Predictions of a model fitted to DFT for real and hypothetical materials (not simulated directly)

Within ML-r²SCAN+rVV10 with HSE06 band edges, 1L MoSi2N4 supported on Hf(10-10) (remark: this method failed a lab check) is found to have an electron Schottky barrier of 0.0 eV.
monolayer SnSe2 on Cu(100) was studied in ML-r²SCAN+rVV10 with HSE06 band edges (remark: this method failed a lab check), where its electron Schottky barrier equals 0.1 eV.
Within ML-r²SCAN+rVV10 with HSE06 band edges, monolayer α-In2Se3 (tetrahedral In down) on TaS2 (remark: this method failed a lab check) is found to have an electron Schottky barrier of 1.4 eV.
Within ML-r²SCAN+rVV10 with HSE06 band edges, 1L h-BN supported on In(001) (remark: this method failed a lab check) is found to have an electron Schottky barrier of 2.6 eV.